Estimates, from a fitted model

Columns: ML-estimated energy gap [electron volts]; ML-estimated thermal conductivity [W/(m K)]; ML-estimated high-frequency permittivity; ML-estimated formation enthalpy [eV/atom]
Na2Ca0.99Sr0.01V4O12, 2.9 2.0 3.37 -2.54
CoOSbSe2, 1.0 1.5 11.5 -0.61
AgCr2InO8, 1.8 1.8 5.2 -1.52
I6SeTl2, 1.2 0.43 8.0 -0.26
Na0.5GeSr1.4Pb0.35S4, 2.6 0.72 5.1 -1.34
K2Re3S5.95As0.05, 0.9 2.1 7.4 -0.81
FeGa2.82Al0.18, 0.40 4.7 20.3 -0.21
La2V3N7, 1.1 6.4 10.1 -1.22
As3InRb4Se7, 1.8 0.46 5.2 -0.78
Li3Sb0.95Si0.05, 1.5 3.1 7.5 -0.68
Ba0.75Sr0.25LiF3, 10.2 2.2 2.32 -3.82
CaMnO6S, 2.4 3.9 3.62 -2.14
Zn0.951Cu0.0127Ag0.0014S, 3.5 13 5.1 -1.04
SnO1.85S0.15, 3.2 15 4.09 -1.86
Al6Ge5Na6S18Se4, 3.2 1.3 4.31 -1.05
Nb2Al0.03Ga3.97S11, 2.2 2.7 5.9 -0.94
KAg5Te2.75Se0.25, 0.63 0.19 9.7 -0.33
SbTe3Tl3, 0.71 0.34 15.6 -0.24
Br4Mo3S7, 1.8 2.0 5.8 -0.62
BrClSr, 6.7 1.1 3.18 -2.71
LiMgSe4V (Cmcm, No. 63), 1.1 1.3 6.6 -1.00
CdBiO2I, 2.6 1.0 5.7 -1.13
Rb5Al2S6, 3.6 0.8 3.29 -1.50
Cl6HfHg3S2, 3.2 0.42 4.15 -1.13